Properties predicted by machine learning for known or invented materials (not calculations):

## Pt₁₂ZnAl₆Sc₇ (P3m1, No. 156)
ML-r²SCAN results
B/G ratio: 2.77

## NpY₃Tl₃S₈ (R-3m, No. 166)
ML-r2SCAN+rVV10 shifted to the HSE06 gap results
Abbe no.: 11.8

## LaTe₂Ge₂ (Cmmm, No. 65)
ML-r²SCAN results
TD: 197 K

## NiZnV₄C₂ (P-6m2, No. 187)
ML-r²SCAN results
elastic constant C33: 345 GPa